Co3IrPd4 in P4mm / ML-r²SCAN / plasma energy ħω_p: 5.45 eV
Fe$_{5}$SbSe$_{4}$ in I4/mmm / ML-r²SCAN+rVV10 / bulk modulus: 43.9 GPa
SrCaSi$_{2}$ in Cmcm / ML-r²SCAN / predicted band gap: 0.00 eV
potassium diselenide in P4$_{2}$/mnm / ML-HSE06 / predicted band gap: 2.00 eV
CuPd(110) on MgWO4(010) (wolframite structure) / ML-r²SCAN+rVV10 (remark: this method failed a lab check) / ideal work of separation (W$_{sep}$): 0.79 J m-2
double-layer NbIrTe$_{4}$ / ML-r²SCAN+rVV10 (remark: this method failed a lab check) / interfacial work of separation: 0.364 J m-2
single-layer SnS on a Re (0001) electrode / ML-r²SCAN+rVV10 / work of adhesion W$_{adh}$ for rigid separation: 2.66 J m-2
NaTaO3/Ba0.5Sr0.5TiO3 on CaZr0.5Ge0.5O3(001) / an ML model of a dielectric-dependent hybrid with spin–orbit coupling (remark: this method failed a lab check) / CBO (Ba$_{0.5}$Sr$_{0.5}$TiO$_{3}$ − NaTaO$_{3}$): -0.43 eV
MoRh$_{3}$/AlN (000-1) interface / ML-r²SCAN with HSE06 band edges (remark: this method failed a lab check) / n-type Schottky barrier height: 2.64 eV
single-layer ZrS$_{2}$ on a Pt$_{3}$Sn (111) electrode / ML-r²SCAN+rVV10 / work of adhesion W$_{adh}$ for rigid separation: 1.05 J m-2
Zn$_{2}$Mo$_{3}$O$_{8}$ in Cmcm / ML-r²SCAN+U / modulus of rigidity: 64 GPa
GePd$_{5}$Si$_{2}$ in P3m1 / ML-r²SCAN / plasma energy ħω_p: 4.96 eV
Zn$_{2}$CaO$_{3}$ in Cc / ML-r²SCAN / hole effective mass m$_{h}$*: 2.56 m₀
MgCdSe$_{2}$ in Cm, Mo$_\text{i}$ center, under the most favorable growth conditions for the defect / ML-r²SCAN+rVV10 with HSE06 band edges (remark: further charges may be stable) / midgap formation energy: 3.56 eV
(100) hafnium germanate surface in I-4m2 / an ML model of the study of adsorption in HSE06 (starting from r²SCAN's structures) / DFT-HSE06 adsorption energy of atomic fluorine: 1.70 eV
melt-quenched amorphous Si$_{20.1}$B$_{11.6}$Hf$_{3.5}$O$_{64.7}$ / ML-r²SCAN with HSE06's shift (remark: a learned potential made the glass; this method failed a lab check) / predicted Tauc optical gap: 6.76 eV